Cs$_{3}$YbWS$_{3}$O$_{15}$ is characterized by a room-temperature ML-estimated index of refraction of 1.58.
Yes — the room-temperature ML-estimated refractive index of NaInReHO$_{5}$ is 1.9.